Surrogate-model predictions

With ML-predicted HSE06, we obtain for Hf on Al's site next to Li on Al's site in α-Al2O3 (space group R-3c) a binding energy (positive = bound) for p-type limit, E<sub>F</sub> = E<sub>v</sub> of -0.17 eV.
Calculations on Nb on Hf's site next to Sc on Hf's site in HfO2 (space group Pca21) with ML-HSE06 yield a binding energy (positive = bound) for E<sub>F</sub> = E<sub>v</sub> + E<sub>g</sub>/2 of 0.26 eV.
With ML-estimated HSE06, we obtain for the Ca<sub>Ga</sub>-Ga<sub>As</sub> associate in zinc-blende GaAs a binding energy (positive = bound) for Ca<sub>Ga</sub>′ + Ga<sub>As</sub><sup>•</sup> → (Ca<sub>Ga</sub>–Ga<sub>As</sub>)<sup>×</sup> of 0.72 eV.
Calculations on a vacancy of Si next to interstitial F in alpha-quartz SiO2 (space group P3221) with estimated HSE06 yield a binding energy (positive = bound) for neutral pair from neutral constituents of 2.23 eV.
With estimated HSE06, we obtain for Cl on C's site next to Sc on Si's site in 4H-SiC (space group P63mc) a binding energy (positive = bound) for Cl<sub>C</sub><sup>••</sup> + Sc<sub>Si</sub>′ → (Cl<sub>C</sub>–Sc<sub>Si</sub>)<sup>•</sup> of 1.81 eV.
Calculations on the Cl<sub>O</sub>-Cr<sub>i</sub> associate in monoclinic ZrO<sub>2</sub> with ML-HSE06 yield a binding energy (positive = bound) for n-type limit, E<sub>F</sub> = E<sub>c</sub> of 0.61 eV.
With estimated HSE06, we obtain for Cu on Zr's site next to P on Zr's site in HfZrO4 (space group Pc) (an ordered alloy) a binding energy (positive = bound) for Cu<sub>Zr</sub>′′ + P<sub>Zr</sub><sup>•</sup> → (Cu<sub>Zr</sub>–P<sub>Zr</sub>)′ of 0.93 eV.
With ML-predicted HSE06, we obtain for the Ca<sub>Al</sub>-P<sub>N</sub> associate in wurtzite AlN a binding energy (positive = bound) for Ca<sub>Al</sub>′ + P<sub>N</sub><sup>×</sup> → (Ca<sub>Al</sub>–P<sub>N</sub>)′ of -0.34 eV.
With ML-estimated HSE06, we obtain for P on a lattice site paired with vanadium on a lattice site in diamond-cubic Ge a binding energy (positive = bound) for neutral pair from neutral constituents of 1.41 eV.
With estimated HSE06, we obtain for the P<sub>N</sub>-Y<sub>Ga</sub> associate in wurtzite GaN (space group P6<sub>3</sub>mc) a binding energy (positive = bound) for p-type limit, E<sub>F</sub> = E<sub>v</sub> of 0.24 eV.